Surrogate-model predictions for possibly hypothetical materials (not calculations).

PbZr₀.₂₅Hf₀.₇₅O₃/Ca₀.₅Pb₀.₅HfO₃ heterojunction (substrate: K₀.₅Ag₀.₅NbO₃(001)) by an ML model of a dielectric-dependent hybrid+SOC (remark: this method failed a lab check) → electron barrier from the first layer into the second 1.69 eV
copper (111) on a sinoite-type disilicon dinitride oxide (010) substrate by ML-r2SCAN+rVV10 with HSE06 band edges → electron barrier 4.25 eV
(10-11) Sr₃Tb₄O₉ surface in R32 by ML-r²SCAN (remark: 4f levels left out) → ionization potential 4.76 eV
molybdenum diselenide (0001) [P6₃/mmc] deposited on SrIn₂P₂ (0001) [P6₃/mmc] by ML-r2SCAN+rVV10 (remark: this method failed a lab check) → work of separation 0.63 J/m²
In₂N₃H₃ in Cmc2₁ by an ML model of an optimally tuned hybrid → estimated band gap 2.56 eV
(111) UMo₂C₄ surface in C2/m by ML-r2SCAN+rVV10 → work function 3.77 eV
Cr3Ir on amorphous ZrO2 by ML-r²SCAN (remark: a learned potential made the glass; this method failed a lab check) → effective work function 4.25 eV
CaMgZrO4 in P-1, Te on O's site by ML-HSE06 (remark: further charges may be stable) → transition level above valence band (0/-1) 4.85 eV
(10-12) GaGe₂ surface in P-3m1 by ML-r²SCAN → work function 4.58 eV
Mn₂Ni₃Fe in P6₃/mmc by ML-r²SCAN → bulk modulus 159 GPa
Sr5Ir2O10 in C2221 by ML-r²SCAN → mean electron mass 14.8 electron masses
Li₂MnI₄ in I-42m by ML-HSE06 → estimated band gap 4.46 eV